Machine-learning estimates, not calculations

{"formula": "4H-SiC", "case": "extra, interstitial F atom beside Mg at a Si site", "xc": "estimated HSE06", "neutral-state association energy [eV]": 3.21}
{"formula": "germanium", "case": "vacancy of Ge next to interstitial Cl", "xc": "estimated HSE06", "binding energy of the pair in charge state 0 [eV]": 2.07}
{"formula": "sinoite (Si2N2O)", "case": "1NN complex of Ga substituting for Si with a vacant N site", "xc": "ML-estimated HSE06", "binding energy with pair and constituents neutral [eV]": 4.28}
{"formula": "rutile GeO2", "sg": "P42/mnm", "case": "Sc substituting for Ge beside a S atom occupying an O site", "xc": "ML-estimated HSE06", "binding energy of the neutral pair [eV]": 1}
{"formula": "wurtzite GaN", "case": "Te at a site normally held by N directly beside an extra Be atom between lattice sites", "xc": "ML-estimated HSE06", "complex binding energy with E_F at the conduction band's bottom [eV]": -0.11}
{"formula": "crystalline InGaZnO4, with Ga and Zn ordered in rows", "case": "beryllium at a gallium site paired with an In_i interstitial", "xc": "ML-predicted HSE06", "binding energy for Be_Ga(-1) + In_i(+3) → Be_Ga–In_i(+2) [eV]": 3.03}
{"formula": "alpha-quartz SiO2", "sg": "P3221", "case": "single Li atom replacing Si with substitutional Ga on the Si site as its nearest neighbour", "xc": "surrogate HSE06", "complex binding energy for total charge +1 [eV]": 1.89}
{"formula": "wurtzite AlN", "case": "nearest-neighbor pair of Zn replacing an Al atom and Zn on the Al site", "xc": "surrogate HSE06", "binding energy (positive if they attract) (Zn_Al(-1) + Zn_Al(0) → Zn_Al–Zn_Al(-1)) [eV]": 0.26}
{"formula": "bulk hexagonal BN", "case": "P_B substitution beside a C atom occupying a B site", "xc": "ML-HSE06", "binding energy, neutral complex from neutral partners [eV]": 0.52}
{"formula": "HfO2", "sg": "Pca21", "case": "Nb substituting for Hf paired with Y substituting for Hf at nearest-neighbour distance", "xc": "surrogate HSE06", "binding energy (positive if they attract) (Nb_Hf(+1) + Y_Hf(0) → Nb_Hf–Y_Hf(+1)) [eV]": 0.14}
{"formula": "silicon", "case": "nearest-neighbor pair of an iron atom at an interstitial site and interstitial iron", "xc": "ML-predicted HSE06", "binding energy (positive if they attract) (Fe_i(0) + Fe_i(0) → Fe_i–Fe_i(0)) [eV]": 0.35}
{"formula": "Hf0.5Zr0.5O2 in hafnia's polar orthorhombic form, with Hf and Zr in alternate (001) planes", "case": "As_O-K_i pair", "xc": "estimated HSE06", "binding energy of the complex formed via As_O(+1) + K_i(+1) → As_O–K_i(+2) [eV]": 0.19}
{"formula": "hafnon (HfSiO4)", "case": "Ga in place of one Hf atom paired with a Mg atom occupying a Hf site", "xc": "ML-estimated HSE06", "charge-conserving binding energy for Ga_Hf(0) + Mg_Hf(0) → Ga_Hf–Mg_Hf(0) [eV]": 0.83}
{"formula": "zinc-blende InP", "case": "complex of As on the In site and a F atom at an interstitial site", "xc": "surrogate HSE06", "stabilization energy of the pair in As_In(+1) + F_i(-1) → As_In–F_i(0) [eV]": 0.52}
{"formula": "C", "sg": "Fd-3m", "case": "S_C-Cr_i complex", "xc": "ML-estimated HSE06", "neutral complex dissociation energy [eV]": 3.41}
{"formula": "cubic GaAs", "case": "Li_Ga-Zn_Ga pair", "xc": "surrogate HSE06", "binding energy (positive if they attract) (Li_Ga(-2) + Zn_Ga(-1) → Li_Ga–Zn_Ga(-3)) [eV]": -0.62}
{"formula": "zinc-blende ZnSe", "sg": "F-43m", "case": "Te occupying one Se site and a single Sr atom replacing Zn side by side", "xc": "ML-estimated HSE06", "energy lowering upon pairing, Sr_Zn(0) + Te_Se(+2) → Sr_Zn–Te_Se(+2) [eV]": 0.27}
{"formula": "zinc-blende SiGe", "case": "Hf atom occupying a Si site beside B in place of one Ge atom, an ordered alloy", "xc": "ML-HSE06", "binding energy (positive if they attract) (B_Ge(-1) + Hf_Si(0) → B_Ge–Hf_Si(-1)) [eV]": 0.32}
{"formula": "alpha-Al2O3", "case": "single N interstitial as a nearest neighbour of an extra Cu atom between lattice sites", "xc": "ML-estimated HSE06", "defect-pair binding energy for Cu_i(+2) + N_i(0) → Cu_i–N_i(+2) [eV]": 0.79}
{"formula": "B4 ZnO", "case": "As on Zn's site next to interstitial Li", "xc": "ML-estimated HSE06", "binding energy associated with As_Zn(+1) + Li_i(+1) → As_Zn–Li_i(+2) [eV]": -0.42}
{"formula": "m-ZrO2", "case": "Ba on the Zr sublattice directly beside one C atom in place of a host O atom", "xc": "estimated HSE06", "pair binding energy at total charge +2 [eV]": 3.06}
{"formula": "bixbyite Sc2O3", "case": "Mg on the Sc sublattice directly beside the I_O substitutional defect", "xc": "ML-HSE06", "binding energy of the neutral pair [eV]": 5.57}
{"formula": "beta-Si3N4", "case": "Be on Si's site next to I on N's site", "xc": "ML-estimated HSE06", "binding energy (positive if they attract) (Be_Si(-2) + I_N(+2) → Be_Si–I_N(0)) [eV]": 3.92}
{"formula": "anatase (TiO2)", "case": "F_O-Zr_Ti complex", "xc": "surrogate HSE06", "binding energy evaluated at mid-gap [eV]": -0.09}
{"formula": "zinc-blende GaSb", "case": "Ca on Ga's site next to F on Sb's site", "xc": "ML-estimated HSE06", "binding energy in the neutral charge state [eV]": 1.76}
{"formula": "zinc-blende CdTe", "case": "single F atom replacing Te with As at a site normally held by Te as its nearest neighbour", "xc": "surrogate HSE06", "binding energy (positive if they attract) (between neutral defects) [eV]": 1.8}